Surrogate-model predictions

Within surrogate r2SCAN+rVV10, Fd-3m HfW2(100) on C2/c CaAl4O7(110) (remark: this method failed a lab check: work of separation) is found to have a work of separation of 2.72 J/m².